Estimates, from a fitted model

ML-estimated band gap energy [electron volts]
BZn0.75Cu0.25Ca0.05O2 3.88
Cs₃V₂Ag₃Se₈ 1.27
CrCF₂ 3.09
Co₂MgS₃ 0.98
Al₃As₇Ba₄Sn 1.01
Pnma TaCuSe₃ 0.79
CsCe₂Na₃Te₅ 1.75
In₃AsP₂ 1.06